Machine-learning estimates for materials that may not exist (not calculations).

Task: estimate the ML-r²SCAN result for the interchange of one Si atom and one Cu atom in copper silicide CuSi3 in Im-3 (charge: 0).
Answer: formation energy of a pair of neighbouring anti-site defects 1.34 eV

Task: estimate the ML-r²SCAN result for the interchange of one Al atom and one Ga atom in intermetallic Ru4GaAl in P-1 (charge: 0).
Answer: formation energy of a pair of neighbouring anti-site defects -0.19 eV

Task: estimate the ML-r²SCAN result for the interchange of one Ca atom and one Th atom in calcium thorium oxide Ca4ThO6 in R-3c (charge: 0).
Answer: formation energy of a pair of neighbouring anti-site defects 0.95 eV

Task: estimate the ML-r²SCAN result for the interchange of one Ge atom and one Mn atom in scandium manganese germanide ScMn6Ge6 in P6/mmm (charge: 0).
Answer: formation energy of a pair of neighbouring anti-site defects 2.45 eV

Task: estimate the ML-r²SCAN result for Au and Ti on each other's sites in Ti2Au in P63/mmc (charge: 0).
Answer: formation energy of a pair of neighbouring anti-site defects 1.23 eV

Q: What does ML-r²SCAN give for the interchange of one Ga atom and one B atom in iron gallium boride Fe20Ga3B6 in Fm-3m (charge: 0)?
A: The formation energy of a pair of neighbouring anti-site defects is 1.21 eV.

Task: estimate the ML-r²SCAN result for the interchange of one Al atom and one Pt atom in intermetallic LaErAl15Pt4 in Im-3 (charge: 0).
Answer: formation energy of a pair of neighbouring anti-site defects 1.85 eV

Q: What does ML-r²SCAN give for the interchange of one Cl atom and one Cd atom in CdTcO4Cl in C2/m (charge: 0)?
A: The formation energy of a pair of neighbouring anti-site defects is 3.88 eV.